Surrogate-model predictions for materials that may not exist

Calculations on the (0001) surface of Ni3Rh2Zn4GeMn (P3m1) with ML-RPBE yield a H adsorption energy (RPBE) of -0.21 eV.